Estimates, from a fitted model

compound | ML-estimated thermal conductivity [W/(m K)]
Cs$_{2}$Gd$_{2}$SO$_{6}$: 1.65
Yb1.28Sc0.72Si2O7: 4.16
Yb$_{3}$Se$_{12}$In$_{5}$: 0.99
monoclinic IrSiSe [P2$_{1}$/c]: 12.6
LaCu0.4S0.02Te1.98: 0.96
K$_{2}$CaPr$_{6}$O$_{11}$: 1.27
IN: 2.59
Ca$_{1.7}$Er$_{2.3}$Bi$_{3}$: 1.90